Input parameters for H2B6O2BrCl: ML-estimated volume per atom = 14.34 Å³
Input parameters for Cs₁₂GdKSe₁₄Si₃: ML-estimated volume per atom = 33.1 Å³
Input parameters for MgZnGe2P4: ML-estimated volume per atom = 21.0 Å³
Input parameters for BaLi₂Mg₂C₂: ML-estimated volume per atom = 17.67 Å³
Input parameters for MgSe₃F: ML-estimated volume per atom = 21.8 Å³
Input parameters for In₃Fe₅: ML-estimated volume per atom = 15.37 Å³
Input parameters for monoclinic Sm₂HgO₄ (C2/m): ML-estimated volume per atom = 15.71 Å³
Input parameters for CeNiIn₃: ML-estimated volume per atom = 23.6 Å³